Machine-learning estimates, not calculations

CuCl(110) deposited on RuP₂(010)
functional: ML-r2SCAN+rVV10
work of separation: 1.4 J/m²

Li(110) deposited on TaB₂(101̄2)
functional: ML-r2SCAN+rVV10
work of separation: 2.6 J/m²

LuRh₂(110) deposited on InGaSb₂(100) [zincblende (110)]
functional: ML-r2SCAN+rVV10
remark: this method failed a lab check: work of separation
work of separation: 2.7 J/m²

Fd-3m NdMg2(100) on Pnma PtSi(100)
functional: ML-r2SCAN+rVV10
work of separation: 3.1 J/m²

Ru(0001) deposited on Mo₅Si₃(100)
functional: ML-r2SCAN+rVV10
work of separation: 4.9 J/m²

TaB(111) deposited on MgO₂H₂(0001)
functional: ML-r2SCAN+rVV10
remark: this method failed a lab check: work of separation
work of separation: 0.7 J/m²

Co₂AlSi₂(0001) deposited on Ni₃C(112̄3)
functional: ML-r2SCAN+rVV10
work of separation: 3.7 J/m²

I41/amd HfSiO4(101) on F-43m AgI(110)
functional: ML-r2SCAN+rVV10
work of separation: 0.6 J/m²

AgAuF₄(112) deposited on BeTe(111)B
functional: ML-r2SCAN+rVV10
work of separation: 1.5 J/m²

YPO₄(110) deposited on ScPO₄(110)
functional: ML-r2SCAN+rVV10
work of separation: 1 J/m²

TiAl₃(001) deposited on GaP(100)
functional: ML-r2SCAN+rVV10
remark: this method failed a lab check: work of separation
work of separation: 2.9 J/m²

NbB₂(0001) deposited on TiIr₃(100)
functional: ML-r2SCAN+rVV10
work of separation: 6.8 J/m²

R-3c NaNO3(0001) on R-3c TeO3(0001)
functional: ML-r2SCAN+rVV10
work of separation: 0.6 J/m²

Im-3m Na(100) on Pm-3m LaSn3(100)
functional: ML-r2SCAN+rVV10
work of separation: 1 J/m²

I4/mmm HfH2(101) on R-3 CaPtF6(01-12)
functional: ML-r2SCAN+rVV10
remark: this method failed a lab check: work of separation
work of separation: 2.9 J/m²

Fd-3m YRh2(111) on R-3m PtTe(0001)
functional: ML-r2SCAN+rVV10
work of separation: 2.1 J/m²